Estimates for ideal, clean interfaces

1. R32 Ni3S2(21-31) on I4/mmm NbPd3(112): surrogate r2SCAN+rVV10 work of separation W_sep 2.08 J/m2
2. TiO₂(100) [P4₂/mnm]/KLaTe₂(10-11) [R-3m]: surrogate r2SCAN+rVV10 work of separation W_sep 0.62 J/m2